Estimates, from a fitted model

For each compound: ML-estimated melting point [K]; ML-estimated Young's modulus [GPa]; ML-estimated volume modulus [gigapascals]; ML-estimated isotropic shear modulus [GPa]
HgGeF6, 660, 34.2, 28, 13.9
VGePd, 1400, 147, 150, 53
MnAlGaTe4, 1100, 43.7, 32, 17.7
Au3Ca2F13, 690, 28.2, 18, 11.3
MgRu, 1500, 145, 130, 57
Ag3OI (Pm-3m, #221), 930, 37.8, 52, 13.9
dysprosium trihydride, 1400, 133, 90, 55
DyNdO3, 2500, 182, 150, 71